Estimates, from a fitted model

ML-estimated shear modulus [gigapascals]
Ba2In3Si4: 31
Fe0.89Ni0.11: 68
Te0.26Mn3Ge0.74C2: 80
Al₂BLi₈N₅Se: 49
Nb0.96V0.04C0.969: 200
AlGd₂Ni₉: 66
Ba₃Hf₂O₉Ti: 110
BeO₄Sm₂: 67
Mn₂.₉₅Cd₀.₀₅Al₂Si₃O₁₂: 100
Hf₃Si: 75
CdCl₁.₆I₀.₄ [R-3m, no. 166]: 10
Ge₂Rh₃S₂: 67
Co₄O₈Yb: 74
As₄Cd₃K₂Si: 20
Ag₄O₆SZn: 19
Co₂O₂₆Rb₆Sc₂Si₉: 40